# Learned estimates of DFT results for real and hypothetical materials

Compound & Method & Remark & Estimated Eg (Tauc) [eV] \\
\hline
amorphous Ga41La30Ti18Ni11 oxynitride with 34% N & ML-r2SCAN with HSE06's shift & a learned potential made the glass; this method failed a lab check & 3.31 \\